ML-r²SCAN+rVV10 gives the (0001) surface of Bi6In4S15 (P-3) an E_vac − E_VBM of 6.07 eV.
ML-r²SCAN+rVV10 predicts that AgMg(110)/PdCoO2(01−11) (remark: this method failed a lab check) has a reversible work per unit area to separate the interface into two free surfaces of 2.45 J/m2.